At the ML-r2SCAN level, In₂Al₃PtSb₄ (P4̄m2) shows a width of hyperbolic range of 0.000 eV.
According to ML-r2SCAN+rVV10, Na₄RhH₅ (I4/m) has a width of hyperbolic range of 0.326 eV.
According to ML-r2SCAN, Ti₉V₆Si₃Ge₂As₅ (P4mm) has a width of hyperbolic range of 0.000 eV.
According to ML-r2SCAN, HfZrTiZn (P4mm) has a width of hyperbolic range of 0.000 eV.
At the ML-r2SCAN level, Sc₄CoCu₂ (Cmmm) shows a width of hyperbolic range of 0.000 eV.
At the ML-r2SCAN level, Sc₂MgIr₃Sn₄ (P4̄m2) shows a width of hyperbolic range of 0.000 eV.
At the ML-r2SCAN level, La₃NiN₄ (C2/m) shows a width of hyperbolic range of 0.192 eV.
According to ML-r2SCAN, Sc₃Pt₂CuAl₃ (P1) has a width of hyperbolic range of 0.000 eV.
According to ML-r2SCAN, Ga₃Au₈ (Immm) has a width of hyperbolic range of 0.000 eV.
According to ML-r2SCAN+rVV10, SrMo6Se6 (P-6) has a width of hyperbolic range of 0.413 eV.
According to ML-r2SCAN, Cr₂Ti₂C₃ (C2/m) has a width of hyperbolic range of 0.000 eV.
According to ML-r2SCAN, Mg2SnPd8 (C2/m) has a width of hyperbolic range of 0.000 eV.
At the ML-r2SCAN level, Ag3GaSb (P21/m) shows a width of hyperbolic range of 0.000 eV.
According to ML-r2SCAN, BaAu₃In₂ (Cmcm) has a width of hyperbolic range of 0.000 eV.
At the ML-r2SCAN level, CaRhIr₂Cu₄ (R3̄m) shows a width of hyperbolic range of 0.000 eV.
At the ML-r2SCAN level, CaRu₃P₂ (C2/m) shows a width of hyperbolic range of 0.000 eV.
According to ML-r2SCAN, Sc₄RhGa₂Al (R3̄m) has a width of hyperbolic range of 0.000 eV.
At the ML-r2SCAN level, HfAl₆Zn₂In₂Cu₆Rh₃ (Cm) shows a width of hyperbolic range of 0.000 eV.
According to ML-r2SCAN+rVV10, Ge₃PS₂ (I4/mmm) has a width of hyperbolic range of 0.012 eV.
At the ML-r2SCAN level, Gd₂AgS (Cmcm) shows a width of hyperbolic range of 0.000 eV.
At the ML-r2SCAN level, BaCaZr₃Ag₂Rh (Pmma) shows a width of hyperbolic range of 0.000 eV.
At the ML-r2SCAN level, SrLaCuGe₄Pt₃ (P2) shows a width of hyperbolic range of 0.000 eV.
According to ML-r2SCAN, Fe2AuGa (I4/mmm) has a width of hyperbolic range of 0.000 eV.
At the ML-r2SCAN level, AgCa₄Zr₄ (P3̄) shows a width of hyperbolic range of 0.000 eV.